ML-r²SCAN predicts that SrRhIn2Si [Imm2] has a CIELAB lightness L* of 76.4. ML-r²SCAN predicts that Co12 Eu6 Ge15 La2 [Pnma] has a CIELAB lightness L* of 73.8. ML-r²SCAN gives Cu4 La3 Zn2 [C2/m] a CIELAB lightness L* of 84.4. ML-r²SCAN gives As2 Cu2 Nd1 [I4/mmm] a CIELAB lightness L* of 75.4. ML-r²SCAN predicts that La3PtAu2 [I-42d] has a CIELAB lightness L* of 81.0. ML-r²SCAN predicts that Ni4 Rh4 Sn6 Sr3 [P2/m] has a CIELAB lightness L* of 77.1. ML-r²SCAN gives Co1 Rh1 Sc4 [P4/mmm] a CIELAB lightness L* of 71.8. ML-r²SCAN predicts that Ca1 Ni31 [I4/mmm] has a CIELAB lightness L* of 84.4. ML-r²SCAN gives Co2 Ge2 Sm1 [Fddd] a CIELAB lightness L* of 70.7. ML-r²SCAN predicts that Ag1 Al2 Au1 Y4 [R-3m] has a CIELAB lightness L* of 75.5. ML-r²SCAN gives Cu3 La2 Pd1 Sn4 [P-4m2] a CIELAB lightness L* of 77.9. ML-r²SCAN predicts that CuCeGa2 [Pnma] has a CIELAB lightness L* of 79.0. ML-r²SCAN predicts that SrOGaSc [R3m] has a CIELAB lightness L* of 73.8. ML-r²SCAN gives Fe4GaBi [P-62m] a CIELAB lightness L* of 79.7. ML-r²SCAN gives Ir7 Mn7 Pd14 Pt7 Si4 Zr3 [Pm] a CIELAB lightness L* of 78.9. ML-r²SCAN predicts that Au1 Ru2 Ta8 [Imm2] has a CIELAB lightness L* of 81.8. ML-r²SCAN gives Cr1 Sc2 Si1 [Amm2] a CIELAB lightness L* of 76.4. ML-r²SCAN predicts that Be7 Bi2 Sc3 [P2/m] has a CIELAB lightness L* of 75.3. ML-r²SCAN gives B2 Co5 Ti1 Y2 [P4/mbm] a CIELAB lightness L* of 76.6. ML-r²SCAN gives Mo1 P2 Pt1 [P6₃/mmc] a CIELAB lightness L* of 75.3. ML-r²SCAN predicts that Cr7 In7 Ir7 Ru1 Si3 W7 [R3] has a CIELAB lightness L* of 78.7. ML-r²SCAN gives Pt3 Ti1 [I4/mmm] a CIELAB lightness L* of 81.9. ML-r²SCAN predicts that Hf4Zr2Fe9Ni3 [P3m1] has a CIELAB lightness L* of 80.1. ML-r²SCAN predicts that Ba1 Pd4 Zn8 [Pmm2] has a CIELAB lightness L* of 84.5.